{"compound": "Fm-3m TiC(100) on F-43m AlP(100)", "method": "ML-r2SCAN+rVV10 with HSE06 band edges", "remark": "this method failed a lab check", "n-SBH [eV]": 1.15}
{"compound": "cubic Cu(111) on top of orthorhombic LaYO₃(110)", "method": "ML-r2SCAN+rVV10 with HSE06 band edges", "remark": "this method failed a lab check", "n-SBH [eV]": 3.24}
{"compound": "cubic YPd₃(110) on top of monoclinic Gd₃BiO₃(201̄)", "method": "ML-r2SCAN+rVV10 with HSE06 band edges", "remark": "this method failed a lab check; 4f levels left out", "n-SBH [eV]": 0.97}
{"compound": "cubic ZrIr₃(100) on top of cubic Cu₃VS₄(100)", "method": "ML-r2SCAN+rVV10 with HSE06 band edges", "remark": "this method failed a lab check", "n-SBH [eV]": 0.63}